Estimates, from a fitted model

Columns: ML-estimated Young's modulus [GPa]; ML-estimated thermal conductivity k [W m⁻¹ K⁻¹]; ML-estimated melting point [K]; ML-estimated average volume per atom [Å³]; ML-estimated formation enthalpy [eV per atom]
Zr0.46Nb0.54Si = 282, 21.6, 2435, 16.34, -0.84
N16F15 = 6.6, 2.26, 99.2, 15.65, -0.45
Ti0.74Zr0.26B2 = 555, 96, 3376, 8.99, -1.07
cubic Zr2Sc2O7 (Fd-3m) = 248, 2.40, 2430, 12.02, -3.79
NbNi2 = 216, 49.5, 1704, 13.07, -0.23
Hf0.99Zr0.01Si2 = 239, 21.5, 1978, 16.23, -0.62
Al5Pd4Pt = 168, 35.0, 1800, 14.23, -0.94
SrAsO3 = 86, 2.03, 1431, 15.14, -2.39
NaOH12N4 = 24.3, 2.04, 442, 8.74, -0.46
Ta6Sn7 = 169, 7.0, 1721, 21.3, -0.14
Sr3CaGe2 = 49.7, 1.04, 1459, 32.0, -0.62
In0.5888Al0.0512Ga0.3Fe0.06Sb = 60, 2.43, 769, 30.8, -0.14
RhSi2 = 135, 42.1, 1582, 14.69, -0.50
AsInO4 = 116, 10.6, 1523, 12.81, -1.69
ScNi3 = 182, 26.9, 1565, 12.80, -0.43
Ce2Ti = 46.7, 8.0, 946, 27.3, -0.06